Estimated by a model fitted to DFT

[ML-estimated r²SCAN+rVV10] Hf3Ge(100) [P42/n] on RbI(100) [Fm-3m] (remark: this method failed a lab check: work of separation): work of separation per unit area = 0.6 J/m^2
[ML-estimated r²SCAN+rVV10] Ni(111) [Fm-3m] on BiO2(11-1) [C2/c] (remark: this method failed a lab check: work of separation): work of separation per unit area = 2.3 J/m^2
[ML-estimated r²SCAN+rVV10] SrTl(100) [Pm-3m] on AgScO2(01-12) [R-3m] (remark: this method failed a lab check: work of separation): work of separation per unit area = 1.5 J/m^2
[ML-estimated r²SCAN+rVV10] LaSe(100) [Fm-3m] on Hf(10-10) [P63/mmc]: work of separation per unit area = 1.8 J/m^2
[ML-estimated r²SCAN+rVV10] CrSb(10-10) [P63/mmc] on ScPt3(100) [Pm-3m]: work of separation per unit area = 2.8 J/m^2
[ML-estimated r²SCAN+rVV10] Ag(001)/TaSi2(10−11) interface (remark: this method has passed no lab check, and failed one on pairs that react): interface separation energy = 2.3 J/m^2
[ML-estimated r²SCAN+rVV10] TaNi2(001) [I4/mmm] on Mo2B(001) [I4/mcm]: work of separation per unit area = 4.9 J/m^2
[ML-estimated r²SCAN+rVV10] TiSi2(021) [Cmcm] on LuPd(110) [Pm-3m]: work of separation per unit area = 2.8 J/m^2
[ML-estimated r²SCAN+rVV10] SrSn2As2(0001) [R-3m] on PbTi3O7(001) [P21/m] (remark: this method failed a lab check: work of separation): work of separation per unit area = 0.5 J/m^2
[ML-estimated r²SCAN+rVV10] PdGa(100) [P213] on HfSiS(001) [P4/nmm]: work of separation per unit area = 1 J/m^2
[ML-estimated r²SCAN+rVV10] CrSb(10-10) [P63/mmc] on Ti2GaC(0001) [P63/mmc]: work of separation per unit area = 3.1 J/m^2
[ML-estimated r²SCAN+rVV10] BaTiO3(100) [P4mm] on LaSeF(10-10) [P63/mmc]: work of separation per unit area = 0.9 J/m^2
[ML-estimated r²SCAN+rVV10] Nb2C(201) [Pnma] on NbN(10-10) [P-6m2]: work of separation per unit area = 3.5 J/m^2
[ML-estimated r²SCAN+rVV10] Ni(110) [Fm-3m] on Nb3Sn(110) [Pm-3n]: work of separation per unit area = 4.8 J/m^2
[ML-estimated r²SCAN+rVV10] P6/mmm BaAg5(11-21) on P6/mmm YCo5(10-10): work of separation per unit area = 2.5 J/m^2
[ML-estimated r²SCAN+rVV10] Y2Ti2O7(100) [Fd-3m] on Cs2SnCl6(100) [Fm-3m]: work of separation per unit area = 0.6 J/m^2
[ML-estimated r²SCAN+rVV10] La2O2S(0001) [P-3m1] on LaNbO4(22-1) [C2/c]: work of separation per unit area = 1.2 J/m^2
[ML-estimated r²SCAN+rVV10] Y2Ti2O7(110) [Fd-3m] on BeS(110) [F-43m]: work of separation per unit area = 1 J/m^2
[ML-estimated r²SCAN+rVV10] ScSi(111) [Cmcm] on VB(010) [Cmcm]: work of separation per unit area = 3.6 J/m^2
[ML-estimated r²SCAN+rVV10] P4/mmm FePt(101) on P42/mnm RuO2(110): work of separation per unit area = 1.7 J/m^2
[ML-estimated r²SCAN+rVV10] Nb4AlC3(0001) [P63/mmc] on Cu2ZnSiS4(010) [Pmn21] (remark: this method failed a lab check: work of separation): work of separation per unit area = 1.9 J/m^2
[ML-estimated r²SCAN+rVV10] Cu2ZnGeS4(001) [I-42m] on KF(100) [Fm-3m]: work of separation per unit area = 0.4 J/m^2
[ML-estimated r²SCAN+rVV10] Sr2Nb5O9(001) [P4/mmm] on Ni3B(010) [Pnma]: work of separation per unit area = 2.4 J/m^2
[ML-estimated r²SCAN+rVV10] ZrO2(11-1) [P21/c] on AgInO2(01-12) [R-3m]: work of separation per unit area = 1.5 J/m^2